Surrogate-model predictions for real and hypothetical materials:

monoclinic IrMgO$_{5}$Sr (#15); ML-r2SCAN and HSE06; n 2.45
(010)-oriented monoclinic NNbO surface (#12), from the bulk band edges; ML-HSE06; electron affinity χ 4.06 eV
tetragonal Hf$_{3}$Ru$_{2}$Ti (#123); ML-r2SCAN; mean interband ε″ (800–2500 nm) 35.2
Sc6CoPt2 (Amm2); ML-r2SCAN; universal anisotropy index (5G_V/G$_{R}$ + K$_{V}$/K$_{R}$ − 6) 0.59